Approximate values from a learned model (not simulated directly)

| formula | symmetry | system | functional | remark | result |
|---|---|---|---|---|---|
| RhSr | #1 | Sr/Rh site exchange, charge: 0 | ML-r²SCAN | - | formation energy of a pair of neighbouring anti-site defects 3.14 eV |
| VZn2Cr2RhO8 | P-1 | at 300 K | ML-r2SCAN+U | - | phonon thermal conductivity of the isotopically pure crystal 27.2 W/(m K) |
| K2TiTeS2 | C2/m | - | ML-r2SCAN+rVV10 | - | effective mass of electrons 2.67 m_e |
| Bi(SeO3)Cl | #62 | - | ML-r²SCAN | - | modulus of elasticity in shear 15.9 GPa |
| ZnAlSn | #216 | - | ML-r²SCAN | - | heat of formation 0.19 eV per atom |
| Nb4Rh3Ir | #47 | - | ML-r²SCAN | - | heat of formation -0.49 eV per atom |
| a-ZrBaHfON (25.9 at.% Zr, 7.7 at.% Ba, 5 at.% Hf, 44.8 at.% O and 16.6 at.% N) | - | - | ML-r²SCAN | a learned potential made the glass | static dielectric constant 22.2 |
| trigonal SnS2 (0001)/cubic Ge (110) heterojunction | - | - | ML-r2SCAN+rVV10 with HSE06 band edges | - | band offset VBM(film) − VBM(substrate) -1.67 eV |